# Output of a DFT surrogate for possibly hypothetical materials (not simulated directly)

With ML-r2SCAN+rVV10 with HSE06 band edges, we obtain for cubic RbI(110)/cubic BaSnO3(110) a valence band offset Ev(RbI) − Ev(BaSnO3) of 0.69 eV.
With ML-r2SCAN meta-GGA, we obtain for iridium in aluminum at 700 K a free energy of solute segregation to grain boundaries of -0.62 eV.
With ML-r2SCAN+rVV10 with HSE06 band edges, we obtain for Br_S in orthorhombic AuAsS (space group Pca2_1, #29) (remark: further charges may be stable) a trap level Et − Ev (1+/0) of 0.57 eV.
With ML-r2SCAN meta-GGA, we obtain for rhombohedral AlCr3RhO12 (space group R-3, #148) an average linear thermal expansivity at T = 300 K of 10.5 ×10⁻⁶ K⁻¹.
Calculations on cubic GaAs(110)/hexagonal NaO(10-10) with ML-r2SCAN+rVV10 with HSE06 band edges yield a valence band offset Ev(GaAs) − Ev(NaO) of 1.82 eV.
With ML-r2SCAN meta-GGA, we obtain for a tetragonal Ti8W7(210) slab (space group P4_2/mnm, #136) a Cl adsorption energy (r2SCAN) of -2.94 eV.
Calculations on cubic BaLa2O4 (space group Fd-3m, #227) with ML-r2SCAN meta-GGA yield a direction-averaged phonon thermal conductivity of the isotopically pure crystal at 300 K from the Boltzmann transport equation with r2SCAN of 7.0 W m⁻¹ K⁻¹.
Calculations on the junction between SrZrO3 and LaSc0.5In0.5O3, pseudomorphic on BaSn0.5Ti0.5O3(001) with an ML model of a dielectric-dependent hybrid + spin-orbit coupling (remark: this method failed a lab check) yield a valence band offset Ev(SrZrO3) − Ev(LaSc0.5In0.5O3) of -0.51 eV.
With ML-r2SCAN meta-GGA, we obtain for an orthorhombic HoPd2Ga(001) slab (space group Pnma, #62) a work function Φ of 3.86 eV.
Calculations on monoclinic BaOs(PO4)2 (space group C2/m, #12) with ML-r2SCAN meta-GGA yield a mh* of 7.3 mₑ.
Calculations on P4/nmm BiOBr(001) on I4/mmm Rb2HgO2(001) with ML-r2SCAN+rVV10 (remark: this method failed a lab check) yield an interface separation energy of 0.24 J/m^2.
With ML-r2SCAN+rVV10 with HSE06 band edges, we obtain for tetragonal Ta2Si(101)/hexagonal BeO(11-20) (remark: this method failed a lab check) an electron barrier height of 4.60 eV.
With ML-HSE06 hybrid DFT, we obtain for tetragonal V8Mo3As4O36 (space group I4/mmm, #139) a high-frequency dielectric constant ε∞ of 4.78.
With ML-r2SCAN+rVV10, we obtain for cubic MgAl2O4(111)/cubic SnTe(100) (remark: this method failed a lab check) an interface separation energy of 1.53 J/m^2.
Calculations on a tetragonal V7Si(110) slab (space group I4/mmm, #139) with ML-RPBE yield a RPBE ΔE_ads(*N) of -2.50 eV.
Calculations on the YGa6–diamond(111) interface with ML-r2SCAN meta-GGA yield an interfacial energy per unit area (γ_int) of 2.83 J/m^2.